Approximate values from a learned model for known or invented materials

compound, space group, theory, saturation magnetisation μ_0M_s [T]
NiZn3, Pmmm, ML-r2SCAN, 0.035